{"compound": "amorphous SiO2–HfO2 dielectric stack incorporating a layer of Be–Sr–O with cation fractions of 75% Be and 25% Sr", "method": "ML-r2SCAN", "remark": "a learned potential made the glass; this method failed a lab check; the HfO2 is largely crystalline", "threshold voltage shift ΔVth [V]": -0.31}